ZnIn$_2$Cu$_{11}$NiAu$_5$ in P$\bar{3}$m1 / ML-r²SCAN / ω$_p$ 6.54 eV